The numbers that follow are not calculations or measurements: all are machine-learned estimates of what the specified method would give. Some random noise has been added.

Result for the GdSi/Ge(110) interface with interstitial F (remark: an idealized interface), ML-r2SCAN level, solute segregation energy (energy with the dopant at its preferred interface site less that with it in the semiconductor): -3.8 eV.
System: one F atom in an interstitial position at the junction of Hf2Cu and Si(110) (remark: an idealized interface); functional: ML-r2SCAN; interface segregation energy: -2.1 eV.
ML-r2SCAN puts the dopant segregation energy (best interface site relative to the semiconductor interior, negative if the interface is preferred) for a single Ni interstitial in the interfacial region of VPt2/Si(110) (remark: an idealized interface) at -1.6 eV.
Question: For F at an interstitial site at the buried interface of V3Si (A15)-covered Si(110) (remark: an idealized interface), what is the segregation energy (energy change on moving the dopant from inside the semiconductor to its most stable interface site) in ML-r2SCAN? Answer: -0.9 eV.
What does ML-r2SCAN give for the energy of segregation (dopant at the optimal interface site minus dopant in the semiconductor) of the Hf interstitial sitting between the NiP3 film and the Si(110) surface (remark: an idealized interface)? -2.9 eV.
Checked the ML-r2SCAN best-site segregation energy (interface minus semiconductor interior) for a substitutional C atom at the Cd/Si(110) interface (remark: an idealized interface) and got -0.7 eV.
With ML-r2SCAN, the solute segregation energy (energy with the dopant at its preferred interface site less that with it in the semiconductor) for an interstitial Ti atom at the plane of contact between Y (hcp) and Si(111) (remark: an idealized interface) is -0.68 eV.
Property: minimum segregation energy (interface minus semiconductor interior, at the most favourable site); system: Al on a host lattice site where PdTe2 meets SiGe(110) (remark: an idealized interface); ML-r2SCAN value: -1.0 eV.
Going by ML-r2SCAN, the best-site segregation energy for a single S interstitial where AuZn (relaxed from COD 1510322) meets Ge(001) (remark: an idealized interface) should be about -2.3 eV.
Density functional theory with ML-r2SCAN puts the segregation energy (final minus initial energy as the dopant leaves the semiconductor interior for the best interface site) for substitutional Be at the plane of contact between PdCu3 and Si(111) (remark: an idealized interface) at -1.8 eV.
The interface segregation energy (referenced to the dopant inside the semiconductor, negative if the best interface site attracts it) obtained with ML-r2SCAN for Zn substituting for Si at the interface of amorphous ErLaO3 on Si(001) (remark: an idealized interface; a learned potential made the glass) is 0.25 eV.
The ML-r2SCAN functional places the interfacial dopant segregation energy for vanadium at an interstitial site at the interface that Ge(110) forms with Na (remark: an idealized interface) at about -2.4 eV.
Method: ML-r2SCAN; property: minimum segregation energy (interface minus semiconductor interior, at the most favourable site); structure: an extra B atom between lattice sites at the plane of contact between amorphous SiO1.22N0.52 and Si(001) (remark: an idealized interface; a learned potential made the glass); value: about -2.6 eV.
With the ML-r2SCAN functional, the segregation energy (best interface site versus semiconductor bulk, negative values favour pile-up) for the Pt2Ga3/Ge(001) interface with Se on a host lattice site (remark: an idealized interface) works out to -2.25 eV.
ML-r2SCAN dopant segregation energy (positive if the dopant prefers the semiconductor interior to every interface site) for one Ta atom in an interstitial position in the interfacial region of VRh3/Si(111) (remark: an idealized interface): -2.8 eV.
In the case of Ru at an interstitial site at the alpha-FeSi2/Ge(001) interface (remark: an idealized interface), the solute segregation energy (energy with the dopant at its preferred interface site less that with it in the semiconductor) from ML-r2SCAN is about -3.0 eV.
